Values estimated by a neural network for possibly hypothetical materials (not first-principles results)

ML-r²SCAN run on Ga₆Rh (#68) finished: bulk modulus = 90 GPa
ML-r2SCAN+U run on O₈SrTi₄ (011) (#2), from the bulk band edges finished: ionization energy = 4.6 eV
ML-r²SCAN run on AuNd₂OP₂ (201̄) (#12) finished: work function = 3.8 eV
ML-r2SCAN+rVV10 run on a-Al₀.₅₇P₀.₃₄Zr₀.₀₉Ox (remark: a learned potential made the glass) finished: formation energy = -3.0 eV/atom
ML-r²SCAN run on PbSb₃Zn (210) (#57) finished: surface energy = 0.3 J/m2
ML-r²SCAN run on O₇Ti₂W (012) (#4) finished: surface energy = 0.8 J/m2
ML-r2SCAN+rVV10 with HSE06 band edges run on hexagonal K₃Bi(101̄1) on a cubic InP(110) substrate finished: valence offset (film less substrate) = 1.1 eV
ML-r2SCAN+rVV10 run on amorphous Ta64Ge18N18 oxide (remark: a learned potential made the glass) finished: Young's modulus = 84 GPa